The ML-estimated band gap associated with SrH2N2O5 is 4.03 eV.